* Sc2IrNi (space group Fm-3m): ML-r2SCAN bulk modulus 148 GPa
* EuZrSi (space group No. 187): ML-r2SCAN mean linear thermal expansion at 300 K 9.4 ppm/K
* BeHgSn₂As₄ (space group No. 82), T = 300 K: ML-r2SCAN isotopically pure lattice thermal conductivity 5.0 W/(m K)
* Sn7GeO16 (space group Immm), Rh on Ge's site, in the growth that favours it most: ML-r2SCAN with HSE06 band edges (remark: further charges may be stable) formation energy with Fermi level in mid gap 0.41 eV
* Ni6Zn2P (space group P-62m): ML-r2SCAN bulk modulus 190 GPa
* CaPtAs (space group No. 109): ML-r2SCAN (remark: without LO-TO splitting) highest zone-center phonon 254 cm⁻¹
* CsCa₂SnP₂Pd₄ (space group No. 26): ML-r2SCAN bulk modulus 51.3 GPa
* β-(AlₓGa₁₋ₓ)₂O₃ (x = 0.125)/β-AlₓIn₁₋ₓGaO₃ (x = 0.5) grown on β-Ga₂O₃(010): an ML model of a dielectric-dependent hybrid + SOC (remark: this method failed a lab check) electron barrier from the first layer into the second -0.36 eV
* Ca₇In₂O₁₀ (space group No. 2), antimony-on-calcium substitution, optimal growth conditions for forming the defect: ML-r2SCAN with HSE06 band edges (remark: further charges may be stable) formation energy with Fermi level in mid gap 0.62 eV
* AgHgTeI (space group No. 51): ML-HSE06+D3 estimated band gap 2.03 eV
* CdS/AlAs₁₋ₓSbₓ (x = 0.625) grown on In₀.₈₁Al₀.₁₉As(001): ML-HSE06 + SOC (remark: this method failed a lab check) electron barrier from the first layer into the second 1.01 eV
* LaPdMgAl₂ (space group No. 119): ML-r2SCAN formation energy -0.56 eV per atom